Machine-learning estimates, not calculations

crystal & symmetry & case & functional & remark & result \\
\hline
Hf0.5Zr0.5O2 in hafnia's polar orthorhombic form, with Hf and Zr in alternate (001) planes & - & 1NN complex of substitutional Re on the Zr site with the La-on-Hf substitution & surrogate HSE06 & shallow levels aren't counted & transition level above valence band (-4/-5) 5.55 eV \\
monoclinic HfO2 & - & Ba on Hf's site next to interstitial Co & estimated HSE06 & shallow levels aren't counted & ε(0/-1) referenced to the valence band edge 3.27 eV \\
sinoite (Si2N2O) & - & In on Si's site next to O on N's site & estimated HSE06 & shallow levels aren't counted & transition level above valence band (+1/0) 0.12 eV \\
diamond & - & complex of Be at a C site and an O_i interstitial & estimated HSE06 & shallow levels aren't counted & E(+1/0) − E_VBM 0.79 eV \\
monoclinic ZrO2 & P21/c & silver atom occupying a zirconium site next to manganese on the zirconium site & surrogate HSE06 & shallow levels aren't counted & energy of the +1/0 transition above the valence band top 0.77 eV \\
cubic Y2O3 & Ia-3 & Ba_Y substitutional defect and one Y atom in an interstitial position side by side & ML-predicted HSE06 & shallow levels aren't counted & ε(+1/0) referenced to the valence band edge 4.82 eV \\
diamond cubic Si & - & extra, interstitial manganese atom beside a Cu_i interstitial & ML-HSE06 & shallow levels aren't counted & location of ε(+2/+1) above the valence band edge 0.52 eV \\
hexagonal La2O3 & - & single Lu atom replacing La and As substituting for O on neighbouring sites & ML-HSE06 & shallow levels aren't counted & transition level above valence band (+7/+5) 1 eV \\